Estimates for ideal, clean interfaces

We ran surrogate r2SCAN+rVV10 on a P6/mmm LaZn₅(101̄0)/I4/mcm KInTe₂(110) stack (remark: this method failed a lab check: work of separation) and found that its work of separation per unit area is 1.54 J m-2.
When a C2/c Cu₆Sn₅(100)/Cmc2₁ BaZnF₄(010) stack is calculated with surrogate r2SCAN+rVV10 (remark: this method failed a lab check: work of separation), the work of separation per unit area is 0.38 J m-2.
We ran surrogate r2SCAN+rVV10 on an Im3̄m Mo(110)/P6/mmm YSi₂(101̄1) stack and found that its work of separation per unit area is 3.61 J m-2.
We ran surrogate r2SCAN+rVV10 on P6222 NbGe2(10-10) on I4/m Zr5Te4(100) and found that its work of separation per unit area is 1.15 J m-2.
When Ti(0001) on Bi2O3(010) (bismite structure) is calculated with surrogate r2SCAN+rVV10 (remark: this method failed a lab check: a work of adhesion's change between two substrates), the interface separation energy is 3.57 J m-2.
We ran surrogate r2SCAN+rVV10 on P-31c Ti3O(0001) on Pa-3 RuTe2(111) (remark: this method failed a lab check: work of separation) and found that its work of separation per unit area is 3.47 J m-2.
When an Im3̄m Cr(100)/Pnma SrIn₂O₄(100) stack is calculated with surrogate r2SCAN+rVV10 (remark: this method failed a lab check: work of separation), the work of separation per unit area is 2.82 J m-2.
We ran surrogate r2SCAN+rVV10 on a Fm3̄m SrS(100)/P4₂/mnm SnO₂(100) stack and found that its work of separation per unit area is 0.61 J m-2.
We ran surrogate r2SCAN+rVV10 on a C2/m TaAs₂(201̄)/P4̄m2 InGaAs₂(100) [zincblende (110)] stack (remark: this method failed a lab check: work of separation) and found that its work of separation per unit area is 1.02 J m-2.
We ran surrogate r2SCAN+rVV10 on a P6₃/mmc YCuO₂(112̄0)/Fd3̄m Ge(110) stack and found that its work of separation per unit area is 1.04 J m-2.
We ran surrogate r2SCAN+rVV10 on a Pm3̄m ScAl₃(110)/P6₃/mmc Zr(0001) stack and found that its work of separation per unit area is 3.34 J m-2.
When a Pm3̄m LaCd(111)/P2₁/m HfSe₃(001) stack is calculated with surrogate r2SCAN+rVV10 (remark: this method failed a lab check: work of separation), the work of separation per unit area is 2.13 J m-2.
We ran surrogate r2SCAN+rVV10 on Pm-3m FeNi3(100) on Fdd2 Y3Ge5(011) and found that its work of separation per unit area is 3.55 J m-2.
When Ima2 Ca2Ga2O5(010) on Cmc21 Si2N2O(110) is calculated with surrogate r2SCAN+rVV10, the work of separation per unit area is 2.29 J m-2.
When Ni(111) on top of graphite-structured C(0001) is calculated with surrogate r2SCAN+rVV10 (remark: this method failed its lab check), the interface separation energy is 0.42 J m-2.
When Fm-3m Cu(100) on P-3m1 Ta2C(10-10) is calculated with surrogate r2SCAN+rVV10, the work of separation per unit area is 4.39 J m-2.
We ran surrogate r2SCAN+rVV10 on a Fm3̄m NbN(100)/P6̄2m Pt₂Ge(101̄1) stack and found that its work of separation per unit area is 2.05 J m-2.
We ran surrogate r2SCAN+rVV10 on a P4₁32 Ta₃Al₂C(100)/P4₂/mnm RuIn₃(001) stack (remark: this method failed a lab check: work of separation) and found that its work of separation per unit area is 3.21 J m-2.
We ran surrogate r2SCAN+rVV10 on a F4̄3m ScAuSn(110)/P4₂/mnm SnO₂(110) stack and found that its work of separation per unit area is 1.92 J m-2.
When a Pm3̄m Ni₃Si(100)/I4/mmm HfH₂(101) stack is calculated with surrogate r2SCAN+rVV10, the work of separation per unit area is 3.91 J m-2.
When a R3̄m AgScO₂(112̄0)/C2/c ZnSiO₃(110) stack is calculated with surrogate r2SCAN+rVV10, the work of separation per unit area is 1.22 J m-2.
We ran surrogate r2SCAN+rVV10 on a Pnma LaFeO₃(100)/F4̄3m CdSe(110) stack and found that its work of separation per unit area is 0.69 J m-2.
We ran surrogate r2SCAN+rVV10 on a Pnma ZrGe(110)/P31c Si₃N₄(101̄0) stack (remark: this method failed a lab check: work of separation) and found that its work of separation per unit area is 2.9 J m-2.
When a P4₂/mnm Ti₂N(111)/P4/mmm CuAu(001) stack is calculated with surrogate r2SCAN+rVV10, the work of separation per unit area is 3.75 J m-2.
We ran surrogate r2SCAN+rVV10 on a Pm3̄m PrMg(100)/Pm3̄m YB₆(110) stack and found that its work of separation per unit area is 3.29 J m-2.
We ran surrogate r2SCAN+rVV10 on a P6̄m2 NbN(101̄2)/I4/mmm SrGa₄(101) stack and found that its work of separation per unit area is 3.13 J m-2.
When a P6̄m2 WC(101̄1)/P4/mbm Hf₃Ge₂(110) stack is calculated with surrogate r2SCAN+rVV10, the work of separation per unit area is 4.11 J m-2.
We ran surrogate r2SCAN+rVV10 on an Im3̄m Mo(100)/Pnma MgB₄(001) stack (remark: this method failed a lab check: work of separation) and found that its work of separation per unit area is 4.22 J m-2.
When R3m MoS2(0001) on P4/nmm ThOS(001) is calculated with surrogate r2SCAN+rVV10, the work of separation per unit area is 0.32 J m-2.
We ran surrogate r2SCAN+rVV10 on a Pm3̄n V₃Si(100)/P6₃/m Nb₃Se₄(101̄0) stack and found that its work of separation per unit area is 2.2 J m-2.
When a Fm3̄m Pb(100)/Pm3̄m PrHg(110) stack is calculated with surrogate r2SCAN+rVV10, the work of separation per unit area is 1.33 J m-2.
We ran surrogate r2SCAN+rVV10 on a Fm3̄m Cu(111)/P4₂/mnm MgSb₂O₆(001) stack (remark: this method failed a lab check: work of separation) and found that its work of separation per unit area is 2.13 J m-2.